interface of β-Al0.5In0.25Ga1.25O3 with β-AlIn0.5Ga0.5O3 (substrate: β-Al1.5Ga0.5O3(−201)) | an ML model of a dielectric-dependent hybrid + spin-orbit coupling (remark: this method failed a lab check) | valence band offset ΔE_v (positive if lower in β-AlIn0.5Ga0.5O3) -0.09 eV
interface of SrZr0.25Ti0.75O3 with SrSnO3 (substrate: KNbO3(001)) | an ML model of a dielectric-dependent hybrid + spin-orbit coupling (remark: this method failed a lab check) | valence band offset ΔE_v (positive if lower in SrSnO3) 0.78 eV